Rough figures, taken from calculations and perturbed at random

crystal & space group & case & functional & remark & result \\
\hline
HfZrO4 & Pc & W on Hf's site next to a vacancy of Hf, an ordered alloy & approximate HSE06 & W_Hf–v_Hf(-4) may not be converged; W_Hf–v_Hf can rearrange into a lower defect; a level of W_Hf–v_Hf may be missing & E_CBM - E(3−/4−) 1.73 eV \\
w-AlN & - & O-C pair (O_N–C_N) & approximate HSE06 & - & E_CBM - E(+/0) 4.31 eV \\
rhombohedral AlLaO₃ & R-3c & Sr-Ca pair (Sr_La–Ca_La) & approximate HSE06 & - & E_CBM - E(0/−) 4.99 eV \\
wurtzite GaN & - & Li atom occupying a Ga lattice site (Li_Ga) & approximate HSE06 & - & E_CBM - E(0/−) 2.03 eV \\
α-Al2O3 & R-3c & Cl on O's site next to Cl on O's site & approximate HSE06 & at or just beyond a band edge in HSE06 & E_CBM - E(0/−) 0.2 eV \\